Source of all values: a machine-learned model estimating the named method's output, not calculations or measurements. Some random noise has been added.

What does surrogate r²SCAN give for the interface segregation energy (lowest-energy interface site minus semiconductor bulk site) of an interface between amorphous Al0.6Nd0.4O1.5 and Si(100) containing an extra Sc atom between lattice sites (remark: an idealized interface; a learned potential made the glass)? -2.1 eV.
Using surrogate HSE, we find that the association energy (isolated defects minus complex) for neutral pair from neutral constituents for a Zr atom occupying an Y lattice site neighboring an O vacancy in C-type Y₂O₃ is 0.26 eV.
For the pair binding energy (neutral defects, isolated defects minus complex) of the Li_Ge-Sc_Ge complex in zinc-blende Si0.5Ge0.5 (F-43m, an ordered alloy), surrogate HSE yields about 3.0 eV.
According to surrogate HSE, the Eb (neutral pair from neutral constituents, > 0 is attractive) for La on Sr's site next to Si on Ti's site in tetragonal SrTiO3 (I4/mcm) equals 0.4 eV.
This section concerns N_C-Mn_i in 4H-SiC, whose complex binding energy for neutral defects (positive means attraction) in surrogate HSE is 0.94 eV.
Note that the surrogate HSE pair binding energy (positive if bound) for neutral pair from neutral constituents for the Hᵢ–Liᵢ complex in cubic yttrium oxide is about 1.1 eV.
The short answer is that the surrogate r²SCAN segregation energy (final minus initial energy as the dopant leaves the semiconductor interior for the best interface site) for an interface between amorphous Al2Ti2O7 and Si(100) containing Zn at an interstitial site (remark: an idealized interface; a learned potential made the glass) is about -0.97 eV.
The binding energy of the complex (neutral defects, isolated defects minus complex) that surrogate HSE assigns to In on the Ge site next to H on the Si site (In_Ge–H_Si) in zinc-blende SiGe (alloy in an ordered configuration) is 1.56 eV.
The predicted binding energy (> 0 is attractive) for neutral pair from neutral constituents for a P(O)-Sc(i) pair in cubic Sc2O3, using surrogate HSE, is 3.7 eV.
The pair binding energy (neutral pair from neutral constituents, > 0 is attractive) that surrogate HSE assigns to a Ni–Fe defect pair (Ni_i–Fe_i) in wurtzite ZnO (#186) is about 1.4 eV.
Surrogate HSE | a complex of a substitutional carbon impurity at the oxygen site and a substitutional boron impurity at the copper site in cuprite Cu2O | complex binding energy (neutral defects, positive means attraction) | about 2.0 eV
This section concerns Pd on Si's site next to interstitial Au in diamond cubic Si (Fd-3m), whose pair binding energy for neutral defects (isolated defects minus complex) in surrogate HSE is 2.44 eV.
The surrogate r²SCAN functional places the relaxed work of separation (impurity left on the energetically preferred surface) for the Bi(0001)/tetragonal zirconia-type ZrO2(101) stack with 13.2 atoms/nm² of C between the layers (remark: not checked against measurements) at 0.7 J/m^2.
Entry for an interface between V3Pd (relaxed from COD 1523039) and Si(110) containing In occupying one Si site (remark: an idealized interface): surrogate r²SCAN bulk-to-interface transfer energy (dopant energy at the best interface site minus that in the semiconductor) = about -1.7 eV.
Estimated relaxed separation work for the TiAl(101)/polar orthorhombic hafnia-type ZrO2(210) junction incorporating Mn at a dose of 7.8e14 cm^-2 (remark: not checked against measurements) (surrogate r²SCAN): about 1.6 J/m^2.
